Ti3SiC2 on F-terminated diamond(110) was studied in ML-r2SCAN with HSE06 band edges (remark: this method failed a lab check), where its n-type barrier height equals 1.48 eV.
InP (100) covered by CaMg₂ was studied in ML-r2SCAN with HSE06 band edges (remark: this method failed a lab check), where its n-type barrier height equals -0.08 eV.
Within ML-r2SCAN with HSE06 band edges, β-Ga₂O₃ (2̄01) covered by BaSi (remark: this method failed a lab check) is found to have an n-type barrier height of -0.29 eV.
CdZnTe₂ (001) covered by NbCrN was studied in ML-r2SCAN with HSE06 band edges (remark: this method failed a lab check), where its n-type barrier height equals 0.61 eV.
Within ML-r2SCAN with HSE06 band edges, InAs (100) covered by La₃Sn₇ (remark: this method failed a lab check) is found to have an n-type barrier height of -0.70 eV.
InAlP₂ (001) covered by OsB₂ was studied in ML-r2SCAN with HSE06 band edges (remark: this method failed a lab check), where its n-type barrier height equals 1.04 eV.
Within ML-r2SCAN with HSE06 band edges, diamond (111) covered by Fe (remark: this method failed a lab check) is found to have an n-type barrier height of 4.12 eV.
TiGa3 on Si(110), with segregated Y was studied in ML-r2SCAN with HSE06 band edges (remark: this method failed a lab check), where its n-type barrier height equals 0.36 eV.
GaP (110) covered by NbIr was studied in ML-r2SCAN with HSE06 band edges (remark: this method failed a lab check), where its n-type barrier height equals 1.12 eV.
AlGaAs₂ (110) covered by NbB was studied in ML-r2SCAN with HSE06 band edges (remark: this method failed a lab check), where its n-type barrier height equals 0.78 eV.
CdZnTe₂ (001) covered by YGe was studied in ML-r2SCAN with HSE06 band edges (remark: this method failed a lab check), where its n-type barrier height equals 0.42 eV.
Within ML-r2SCAN with HSE06 band edges, Pt3Zn on 6H-SiC(000-1) (remark: this method failed a lab check) is found to have an n-type barrier height of 0.86 eV.
Within ML-r2SCAN with HSE06 band edges, Ni4B3 on Si(110), with segregated Sb (remark: this method failed a lab check) is found to have an n-type barrier height of 0.32 eV.
Si (110) covered by MgEr was studied in ML-r2SCAN with HSE06 band edges (remark: this method failed a lab check; 4f levels left out), where its n-type barrier height equals 0.36 eV.
AlGaN₂ (101̄0) covered by TiSb was studied in ML-r2SCAN with HSE06 band edges (remark: this method failed a lab check), where its n-type barrier height equals 1.18 eV.
GaP (100) covered by ZrW₂ was studied in ML-r2SCAN with HSE06 band edges (remark: this method failed a lab check), where its n-type barrier height equals 0.99 eV.
Si (100) covered by Er₅Si₃, with Li segregated at the interface was studied in ML-r2SCAN with HSE06 band edges (remark: this method failed a lab check; 4f levels left out), where its n-type barrier height equals 0.20 eV.
Within ML-r2SCAN with HSE06 band edges, AuCu on GaN(0001) (remark: this method failed a lab check) is found to have an n-type barrier height of 0.97 eV.
Within ML-r2SCAN with HSE06 band edges, Si (111) covered by WNi₄, with Cl segregated at the interface (remark: this method failed a lab check) is found to have an n-type barrier height of 0.54 eV.
Within ML-r2SCAN with HSE06 band edges, AlAs (001) covered by LaNi₃ (remark: this method failed a lab check) is found to have an n-type barrier height of 0.50 eV.
Within ML-r2SCAN with HSE06 band edges, β-Ga₂O₃ (2̄01) covered by TaB₂ (remark: this method failed a lab check) is found to have an n-type barrier height of -0.01 eV.
Within ML-r2SCAN with HSE06 band edges, GaN (101̄0) covered by Ta₂Ni (remark: this method failed a lab check) is found to have an n-type barrier height of 0.69 eV.
Within ML-r2SCAN with HSE06 band edges, InGaAs₂ (001) covered by Nb₄N₅ (remark: this method failed a lab check) is found to have an n-type barrier height of 0.03 eV.
AlN (101̄0) covered by Zr₅Te₄ was studied in ML-r2SCAN with HSE06 band edges (remark: this method failed a lab check), where its n-type barrier height equals 2.35 eV.